Calculated results with some random noise added

{"formula": "monoclinic HfO₂", "sg": "P2₁/c", "case": "S substitutional on O adjacent to an In substitutional on Hf (S(O)–In(Hf))", "xc": "approximate HSE06", "remark": "a level of In_Hf–S_O may be missing", "(+/-) level relative to the valence band maximum [eV]": 2.46}